Formula; Symmetry; Theory; Product of resistivity and electron mean free path along the most favourable axis [×10⁻¹⁶ Ω m²]
Ba2Te2Se5; Imma; ML-r²SCAN+rVV10; 17.6